Crystal & Symmetry & System & Theory & Remark & Result \\
\hline
Th4BrN4Cl3 & R32 & (11-20) surface & ML-r²SCAN+rVV10 & - & surface energy 1.14 J/m^2 \\
HfPb₂ & Pnma & - & ML-LDA & - & estimated bandgap energy 0.00 eV \\
melt-quenched amorphous ZrGaWOx (Zr:Ga:W = 49:27:24) & - & - & ML-r²SCAN with HSE06's shift & a learned potential made the glass; this method failed a lab check & estimated Tauc gap 4.26 eV \\
hexagonal Ti₃AlC₂(0001)/monoclinic GdNbO₄(010) interface & - & - & ML-r²SCAN+rVV10 with HSE06 band edges & this method failed a lab check; 4f levels left out & Schottky barrier height for electrons 0.80 eV \\
Li₂SrAs₄O₁₂ & Pmna & - & ML-r²SCAN & - & electronic dielectric constant 2.94 \\
Ba0.5Ca0.5HfO3/KTa0.25Sb0.75O3 on Ba0.5Sr0.5ZrO3(001) & - & - & an ML model of a dielectric-dependent hybrid with spin–orbit coupling & this method failed a lab check & valence band step from KTa₀.₂₅Sb₀.₇₅O₃ to Ba₀.₅Ca₀.₅HfO₃ -0.22 eV \\
Rh & Fm3̄m & Pd at infinite dilution & ML-r²SCAN & - & ΔH_sol (elemental solute reference) 0.32 eV \\
NaPrO₂ & P2₁/c & - & ML-r²SCAN & - & direction-averaged phonon thermal conductivity of the isotopically pure crystal at room temperature from the Boltzmann transport equation with r2SCAN 3.01 W m-1 K-1 \\
Mg3Se2S & Cc & (001) surface, from the bulk band edges & ML-r²SCAN & - & VBM depth below vacuum 6.66 eV \\
AgMg(110) in contact with V-terminated VB₂(0001) & - & - & ML-r²SCAN+rVV10 & this method failed a lab check & interface separation energy 3.15 J/m^2 \\
Fe₅Ca (110) surface & Cmmm & - & ML-r²SCAN+rVV10 & - & surface energy 1.62 J/m^2 \\
NiFe₂TaO₆ & P1 & - & ML-r²SCAN & - & bulk elastic modulus 188 GPa \\
GaSb₀.₆₈₇₅As₀.₃₁₂₅/Al₀.₆₈₇₅In₀.₃₁₂₅As heterojunction, strained to InP (001) & - & - & ML-HSE06 with spin–orbit coupling & this method failed a lab check & conduction band step from GaAs₀.₃₁₂₅Sb₀.₆₈₇₅ to In₀.₃₁₂₅Al₀.₆₈₇₅As 0.18 eV \\
La4PN2 & Cmcm & - & ML-r²SCAN & - & estimated bandgap energy 0.00 eV \\
SrAuGaSe₃ & P4cc & V_Se, Δμ at the growth limit of lowest defect ΔH_f & ML-r²SCAN with HSE06 band edges & further charges may be stable & defect formation energy E^f for a mid-gap Fermi level 1.60 eV \\
film of crystalline Hf₃TiC₄ on amorphous Al₂O₃, interfacial oxygen 4.5 nm⁻² & - & - & ML-r²SCAN & a learned potential made the glass; this method failed a lab check & effective work function 3.65 eV \\